Values estimated by a neural network for known or invented materials

We ran ML-DFT (r2SCAN) on crystalline WZrC2 deposited on amorphous ZrO2, with 7 interfacial O atoms per nm² (remark: a learned potential made the glass) and found that its unrelaxed work of separation is 2.78 J/m². When a dilute Y solute in Pt [Fm-3m] is calculated with ML-DFT (r2SCAN), the heat of solution from its element is -3.85 eV. We ran ML-DFT (r2SCAN) on Mg10Zn2Cd3O15 [Imm2, #44] and found that its mean lattice thermal conductivity with one isotope of each element at 300 K by the Boltzmann equation in r2SCAN is 10.9 W/(m K). We ran ML-r²SCAN+rVV10 on Al2Ga9As4P7 [Amm2] and found that its mean lattice thermal conductivity with one isotope of each element at 300 K by the Boltzmann equation in r2SCAN is 37 W/(m K). We ran ML-DFT (r2SCAN) on Ti3TcRu2 [Cmmm, #65] and found that its bulk modulus is 225 GPa. When WN (10-12)/Ge (111), lattice match 3 is calculated with ML-r²SCAN+rVV10 (remark: this method failed a lab check), the work of separation is 3.10 J/m². We ran ML-PBEsol+SOC on Ca7Zn9Si7Rh [Fddd, #70] and found that its resistivity at 300 K is 73 μΩ cm. We ran ML-DFT (r2SCAN) on Sr2Sc4Pd3Pt [Pm, #6] and found that its bulk modulus is 65 GPa. When amorphous Co70Si20B7Cr3 is calculated with ML-DFT (r2SCAN) (remark: a learned potential made the glass), the density is 7.69 g/cm³. When UPd2Si2 [I4/mmm] is calculated with ML-DFT (r2SCAN), the plasma frequency is 3.11 eV. We ran ML-r²SCAN+rVV10 with HSE06 band edges on F-43m LiAlGe(110) on Fm-3m Cs2PtCl6(110) and found that its valence offset (film less substrate) is 2.55 eV. We ran ML-r²SCAN+rVV10 with HSE06 band edges on P63/mmc MgMoN2(0001) on I-42d CaGeN2(001) and found that its valence offset (film less substrate) is 2.31 eV. When MgPbTeO6 [P-31c, #163] is calculated with ML-r²SCAN+U (remark: without LO-TO splitting), the top optical phonon is 688 cm⁻¹. When Zr4Ga3 [P6/mmm] is calculated with ML-DFT (r2SCAN), the bulk modulus is 120 GPa. We ran ML-r²SCAN+rVV10 on BaCuAgSb2(001) [P4/nmm, #129] and found that its work function is 4.42 eV. We ran ML-DFT (r2SCAN) on CrMnGa [I4mm, #107] and found that its shear modulus is 61 GPa. When Sc8Bi3Te2SN [R-3m, #166] is calculated with ML-DFT (r2SCAN), the energy of formation is -1.23 eV per atom. When monolayer PdSe2/TaS2 is calculated with ML-r²SCAN+rVV10, the unrelaxed work of separation is 0.31 J/m². When CuNi2S4 [Fd-3m, #227] is calculated with ML-DFT (r2SCAN) (remark: without LO-TO splitting), the top optical phonon is 399 cm⁻¹. We ran ML-DFT (r2SCAN) on a VIr contact on SiGe (001) and found that its interface energy is 0.63 J/m². We ran ML-r²SCAN+rVV10 with HSE06 band edges on BP (100) with a MgNb2O6 (100) overlayer and found that its valence offset (film less substrate) is -3.04 eV. When Y4Hf6In2N5(010) [Amm2, #38] is calculated with ML-DFT (PBEsol), the surface energy is 1.61 J/m². When NiGa7Sc8O28(001) [P1, #1] is calculated with ML-DFT (r2SCAN), the surface energy is 1.19 J/m². We ran ML-HSE06+SOC on an InGaSb (12.5% In)/InGaAs (62.5% In) heterostructure, (001) orientation, at the in-plane lattice constant of InP0.6875Sb0.3125 (remark: this method failed a lab check) and found that its hole barrier from the first layer into the second is 0.53 eV. When Sr2CuSi [P4/mmm, #123] is calculated with ML-r²SCAN+rVV10, the shear modulus is 23.5 GPa. When F_Se in Rb8Hg2Sb2SeS2 [R3m, #160] (Δμ at the growth limit of lowest defect ΔH_f) is calculated with ML-r²SCAN with HSE06 band edges (remark: further charges may be stable), the formation energy with Fermi level in mid gap is 0.79 eV. When RuS2 (100)/ScAlN2 (010) [wurtzite (10-10)] is calculated with ML-r²SCAN+rVV10 (remark: this method failed a lab check), the work of separation is 1.57 J/m². When TaAgAu2(001) [P4/mmm, #123] is calculated with ML-DFT (r2SCAN), the surface energy is 1.15 J/m². We ran ML-r²SCAN+rVV10, quasi-harmonic to first order on ScSiSe3 [R-3, #148] and found that its mean linear thermal expansion at 300 K by r2SCAN is 10.1 10⁻⁶/K. We ran ML-r²SCAN+rVV10 on Y8P3Te3Se [R-3m] and found that its estimated band gap is 0.00 eV. When amorphous zirconium silicon hafnium lanthanum oxynitride (Zr0.44Si0.25Hf0.21La0.1O1.016N0.623) is calculated with ML-DFT (r2SCAN) (remark: a learned potential made the glass), the static dielectric constant is 21.1. When a ScGa2 contact on α-Ga2O3 (0001) is calculated with ML-DFT (r2SCAN), the interface energy is -1.66 J/m².